Estimates, from a fitted model

# ML-estimated fundamental band gap [electron-volts]; ML-estimated formation enthalpy [eV atom⁻¹]; ML-estimated elastic modulus E [GPa]; ML-estimated high-frequency dielectric constant; ML-estimated Debye temperature [K]
La₃MnSnO₇ is 2.7 -3.12 142 4.3 376
Pr₀.₈Sm₀.₂ScO₃ is 5.5 -3.88 219 4.4 515
Sr₂SmVSe₆ is 0.75 -1.66 53 7.9 209
GeSe0.8O1.2 is 3.2 -1.23 43.8 4.1 247
KSr₄IO₆ is 3.7 -2.52 94 3.4 325
Sb0.46P0.54 is 0.67 -0.04 66 22 251
Sn0.2Ge0.8Se is 1.0 -0.32 40.8 16 207
Sn₀.₃₈Ge₀.₆₂Se (space group Pnma) is 1.0 -0.36 43.1 14 201